These calculated values have been blurred a little, so none is exact

| Formula | Space group | Case | Functional | Result |
|---|---|---|---|---|
| HfZrO4 | Pc | substitutional N on the O site in the first coordination shell of Ta on the Hf sublattice, an ordered alloy | approximate HSE06 | transition level above valence band (-1/-2) 4.96 eV |
| monoclinic HfO2 | - | indium replacing a hafnium atom next to niobium at a hafnium site | approximate HSE06 | transition level for +1/0 relative to the VBM 0.23 eV |